# Output of a DFT surrogate for real and hypothetical materials

ML-r²SCAN+U gives K3Cr3HfO8 (space group No. 167) an average electron effective mass of 3 m_0.
ML-r²SCAN+rVV10 predicts that Sr3MgHfN4 (space group No. 52) has an average electron effective mass of 0.4 m_0.
ML-DFT-r2SCAN predicts that Na3TaI2F6 (space group No. 12) has an average electron effective mass of 16 m_0.
ML-r²SCAN+U gives KNaCuSi4O10 (space group No. 4) an average electron effective mass of 30 m_0.
ML-r²SCAN+U gives NaSr3CoO6 (space group No. 167) an average electron effective mass of 7 m_0.
ML-r²SCAN+U gives LiLu3Mn2O9 (space group No. 12) an average electron effective mass of 2.2 m_0.
ML-r²SCAN+rVV10 predicts that RbPdPS4 (space group No. 111) has an average electron effective mass of 0.8 m_0.
ML-DFT-r2SCAN gives GaVO4 (gallium vanadate) (space group No. 152) an average electron effective mass of 5 m_0.
ML-r²SCAN+rVV10 gives Ra4Bi2O (space group No. 107) an average electron effective mass of 0.18 m_0.
ML-r²SCAN+rVV10 predicts that Rb2KNpCl6 (space group P21/c) has an average electron effective mass of 32 m_0.
ML-r²SCAN+U predicts that Tl2VF6 (space group No. 71) has an average electron effective mass of 16 m_0.
ML-r²SCAN+rVV10 predicts that FrAuSiS3 (space group No. 12) has an average electron effective mass of 0.5 m_0.